Estimated by a model fitted to DFT

When ThRh3 (110) grown on AlAs (110) is calculated with ML-r2SCAN+rVV10 (remark: this method failed a lab check: work of separation), the ideal work of separation is 3.5 J/m^2.
We ran ML-r2SCAN+rVV10 on PrH2 (111) grown on As2Te3 (100) (remark: this method failed a lab check: work of separation) and found that its ideal work of separation is 1 J/m^2.
When Ba (110) deposited on Sr-terminated SrHfO3 (101) is calculated with ML-r2SCAN+rVV10 (remark: this method failed a lab check: a work of adhesion's change between two substrates), the ideal work of separation is 0.9 J/m^2.
We ran ML-r2SCAN+rVV10 on Pm-3m PaIr3(100) on P4/mmm MnPt(001) and found that its ideal work of separation is 6.3 J/m^2.
When Ni (111) deposited on SrO (001) is calculated with ML-r2SCAN+rVV10 (remark: this method failed a lab check: a work of adhesion's change between two substrates), the ideal work of separation is 1.1 J/m^2.
We ran ML-r2SCAN+rVV10 on ScPt (111) grown on Ta2AlC (0001) and found that its ideal work of separation is 3.9 J/m^2.
When P4/nmm CaHI(001) on Pnnm RuAs2(010) is calculated with ML-r2SCAN+rVV10, the ideal work of separation is 0.2 J/m^2.
We ran ML-r2SCAN+rVV10 on Ni3Sn4 (20-1) grown on LuIr2 (100) and found that its ideal work of separation is 3.1 J/m^2.